These calculated values have been blurred a little, so none is exact.

The value we adopt for the approximate HSE06 with spin–orbit coupling valence band discontinuity ΔEv (positive if higher in the first layer) of an In0.3125Al0.3125Ga0.375Sb/InAs0.1875Sb0.8125 heterostructure, pseudomorphic on In0.3125Ga0.6875Sb(001) (remark: a layer has next to no gap) is -0.1 eV.
With exchange and correlation described by approximate HSE06 with spin–orbit coupling, the valence band discontinuity ΔEv (positive if higher in the first layer) for a Hg0.5Cd0.5Te/CdTe heterostructure, pseudomorphic on CdTe(001) is about 0.2 eV.
For CaZr0.5Sn0.5O3/LaScO3 on LaScO3(001), approximate dielectric-dependent hybrid with spin–orbit coupling gives the valence band discontinuity ΔEv (positive if higher in the first layer) as about -0.62 eV.
Estimated valence band discontinuity ΔEv (positive if higher in the first layer) for an Al0.75Ga0.25As0.25Sb0.75/Al0.25Ga0.75As0.375Sb0.625 heterostructure, pseudomorphic on InP(110) (approximate HSE06 with spin–orbit coupling): 0.05 eV.
As for Ge/Zn0.9375Cd0.0625Se on GaAs(110), the valence band discontinuity ΔEv (positive if higher in the first layer) with approximate HSE06 with spin–orbit coupling comes out at 1.48 eV.
The predicted valence band discontinuity ΔEv (positive if higher in the first layer) for a Hg0.5Mg0.5S/Ge0.9375Sn0.0625 heterostructure, pseudomorphic on Al0.625Ga0.375As(110), using approximate HSE06 with spin–orbit coupling, is about -1.86 eV.
The short answer is that the approximate HSE06 with spin–orbit coupling valence band discontinuity ΔEv (positive if higher in the first layer) for an InP0.6875Sb0.3125/GaSb heterostructure, pseudomorphic on GaSb(110) is about -0.6 eV.
The approximate dielectric-dependent hybrid with spin–orbit coupling value of the valence band discontinuity ΔEv (positive if higher in the first layer) for NaTa0.75Sb0.25O3/PbTiO3 on NaTa0.75Sb0.25O3(001) is about -1.73 eV.
[approximate HSE06 with spin–orbit coupling] The valence band discontinuity ΔEv (positive if higher in the first layer) for a GaN/In0.125Al0.875N heterostructure, pseudomorphic on AlN(0001) (remark: this method failed a lab check: barrier for holes) is 0.7 eV.
Our approximate HSE06 with spin–orbit coupling estimate of the valence band discontinuity ΔEv (positive if higher in the first layer) for an Al0.375Ga0.625As0.625P0.375/AlAs0.5625P0.4375 heterostructure, pseudomorphic on GaAs(001) is about 0.6 eV.
